Machine-learning estimates for possibly hypothetical materials (not first-principles results)

ML-HSE06 hybrid DFT predicts that a (11-1)-oriented surface of monoclinic GeSSe (P2/m, #10) (from the bulk band edges) has an ionization potential of 6.34 eV.

ML-r2SCAN meta-GGA predicts that the (010) surface of C16H17IO3 (P-1) (from the bulk band edges) has an ionization potential of 5.32 eV.

ML-HSE06 hybrid DFT predicts that a (101)-oriented surface of tetragonal Ba4P4Si (P-421c, #114) (from the bulk band edges) has an ionization potential of 2.97 eV.

ML-HSE06 hybrid DFT gives a (001)-oriented surface of monoclinic CuCdO2 (copper cadmium oxide) (C2/m, #12) (from the bulk band edges) an ionization potential of 5.19 eV.